Surrogate-model predictions

ML-predicted r2SCAN+rVV10 predicts that Os(0001) in contact with TiSi(210) (FeB structure) (remark: this method has passed no lab check, and failed one on pairs that react) has a work of separation (WoS) of 4.57 J/m².